Throughout this document, values are a machine-learned model's estimates of what the named functional would produce, not calculations or measurements. Some random noise has been added.

What does surrogate r²SCAN give for the relaxed separation energy per unit area of the Bi(0001)/La2O3(0001) junction incorporating a sheet density of 5.8e14 boron atoms per cm² (remark: not checked against measurements)? 0.3 J m-2.
Method: surrogate r²SCAN+rVV10; property: interfacial work of separation; structure: the Ag(111)-on-La2SiO5(-101) interface carrying 9.0e14 titanium atoms per square centimetre (remark: this method failed a lab check: a work of adhesion's change between two substrates); value: 1.7 J m-2.
For reference, the surrogate r²SCAN relaxed work of separation (cost per unit area of detaching the film, with the impurity on the more favourable face) for an overlayer of Ag(001) on MoSi2(001) with 7.6 atoms of hydrogen per square nanometre at the buried interface (remark: not checked against measurements) is 1.1 J m-2.
Checked the surrogate r²SCAN impurity-modified work of separation for an interface holding chlorine at 0.78 monolayer coverage between Ir(111) and V-terminated VB2(0001) (remark: not checked against measurements) and got 0.2 J m-2.
With surrogate r²SCAN, the interfacial work of separation for Na(110) deposited over 0.56 ML of hydrogen on TiO2-terminated SrTiO3(001) (remark: not checked against measurements) is 1.66 J m-2.
Evaluating the relaxed separation energy per unit area for Re(0001) on Hf-terminated SrHfO3(010) with 2.0 atoms/nm² of boron between them (remark: this method failed a lab check: a work of adhesion's change between two substrates) with surrogate r²SCAN+rVV10 gives 2.05 J m-2.
In the surrogate r²SCAN description of the Pd(111)/ZnO(11-20) interface with chlorine at an areal density of 13.8 nm^-2 (remark: not checked against measurements), the relaxed film-substrate work of separation is 0.3 J m-2.
Here the work of separation (relaxed separated slabs minus the joined interface, per unit area, with the impurity on its preferred side) for the W(110)/TiSi-terminated Ti5Si3(10-11) junction incorporating 5.7 atoms of magnesium per square nanometre (remark: this method has passed no lab check, and failed one on pairs that react) is given by surrogate r²SCAN+rVV10 as 2.91 J m-2.
For the Au(111)-on-W2C(111) interface carrying 1.2e15 chlorine atoms per square centimetre (remark: not checked against measurements), the relaxed work of separation (impurity left on the energetically preferred surface) expected from surrogate r²SCAN is 0.1 J m-2.
For the V(110)/Y2O3(110) stack with nitrogen impurities at 6.3e14 cm⁻² between the layers (remark: this method failed a lab check: a work of adhesion's change between two substrates), we find the surrogate r²SCAN+rVV10 film-substrate work of separation (including relaxation, with the impurity remaining on the surface where it is more stable) to be about 1.49 J m-2.
The work of separation (relaxed separated slabs minus the joined interface, per unit area, with the impurity on its preferred side) obtained with surrogate r²SCAN+rVV10 for the Pd(001)/MoC(10-10) interface with 10.9 atoms/nm² of nitrogen (remark: this method has passed no lab check, and failed one on pairs that react) is 2.4 J m-2.
The surrogate r²SCAN relaxed adhesion energy (work per area to split the interface, minimized over which surface keeps the impurity) for the Bi(0001)/B-terminated HfB2(0001) interface after the addition of 1.2e15 atoms/cm² of boron (remark: not checked against measurements) is 0.3 J m-2.
Evaluating the impurity-modified work of separation for W(110)/WSi2(110) with 8.5 atoms/nm² of zirconium between film and substrate (remark: not checked against measurements) with surrogate r²SCAN gives 3.26 J m-2.
The surrogate r²SCAN+rVV10 data give the relaxed interfacial work of separation for the Co(0001)/tetragonal zirconia-structured ZrO2(101) interface with 1.3e15 sulfur atoms per square centimetre (remark: this method failed a lab check: a work of adhesion's change between two substrates) as 0.3 J m-2.
Q: What is the surrogate r²SCAN+rVV10 relaxed work of separation (impurity left on the energetically preferred surface) for Ru(0001) on Pd2Si(11-21) with oxygen impurities at 7.5e14 cm⁻² trapped beneath the film (remark: this method has passed no lab check, and failed one on pairs that react)? A: 1.9 J m-2.
